Estimated by a model fitted to DFT

We ran ML-r2SCAN+rVV10 on Pm-3m YbHg(111) on Fm-3m Xe(110) (remark: this method failed a lab check: work of separation) and found that its ideal work of separation (W_sep) is 0.28 J/m². When hexagonal AlB2 (0001) on top of kagome CoSn (10-10) is calculated with ML-r2SCAN+rVV10, the ideal work of separation (W_sep) is 3.01 J/m². We ran ML-r2SCAN+rVV10 on tetragonal Ti5Te4 (110) on top of zinc-blende ZnTe (110) (remark: this method failed a lab check: work of separation) and found that its ideal work of separation (W_sep) is 0.29 J/m². We ran ML-r2SCAN+rVV10 on Fd-3m YPt2(110) on F-43m GaSb(110) (remark: this method failed a lab check: work of separation) and found that its ideal work of separation (W_sep) is 2.05 J/m².